Surrogate-model predictions for materials that may not exist (not simulated directly)

(21-31) In2Tl surface (P6/mmm) by ML-r2SCAN+rVV10 -> surface energy σ 0.49 J/m²
(116) Ba4SbRh2N surface (I-4m2) by ML-DFT (r2SCAN) -> surface energy σ 0.52 J/m²
(100) AuAgBaSb2 surface (P4/nmm) by ML-DFT (r2SCAN) -> surface energy σ 0.54 J/m²
(116) BeIn2As3 surface (I-4m2) by ML-r2SCAN+rVV10 -> surface energy σ 0.70 J/m²
(11-20) BiHf3Sb3 surface (R3c) by ML-r2SCAN+rVV10 -> surface energy σ 1.12 J/m²
(11-1) TaSmO4 surface (P2/c) by ML-DFT (r2SCAN) -> surface energy σ 0.99 J/m²
Fe3Sb2 (P-6m2), (50-51) surface by ML-DFT (r2SCAN) -> surface energy σ 0.68 J/m²
(110) ZnHg2MnTe4 surface (I-4) by ML-r2SCAN+rVV10 -> surface energy σ 0.37 J/m²